Cr3Si on ZnO(0001) was studied in ML-r2SCAN meta-GGA, where its γ_int equals 1.05 J/m2.